Estimates for ideal, clean interfaces

compound	functional	remark	work of separation [J/m^2]
TmAu(111)/NbSe2(0001) interface	estimated r²SCAN+rVV10	-	2.02
Rh(111)–NbN(001) interface	estimated r²SCAN+rVV10	this method has passed no lab check, and failed one on pairs that react	3.73
Im-3m Mo(110) on Pbcn V2C(110)	estimated r²SCAN+rVV10	-	5.06
YPt3(111)/CaSnF6(11-20) interface	estimated r²SCAN+rVV10	this method failed a lab check: work of separation	1.32
NaF(100)/PbBr2(100) interface	estimated r²SCAN+rVV10	-	0.15
Ir2P(110)/ZrS(001) interface	estimated r²SCAN+rVV10	-	1.77
Fddd Sc2Se3(001) on Pbca PdS2(001)	estimated r²SCAN+rVV10	-	0.41
Th(100)/CuAl2(211) interface	estimated r²SCAN+rVV10	-	2.65
I4/mcm Ta5Si3(211) on Fm-3m Al(100)	estimated r²SCAN+rVV10	-	3.13
Sn(100)–NiSi2(110) interface	estimated r²SCAN+rVV10	this method has passed no lab check, and failed one on pairs that react	1.29
P-6m2 GaSe(0001) on R-3 YI3(0001)	estimated r²SCAN+rVV10	-	0.19
Mg2SiO4(101)/LaSF(001) interface	estimated r²SCAN+rVV10	-	1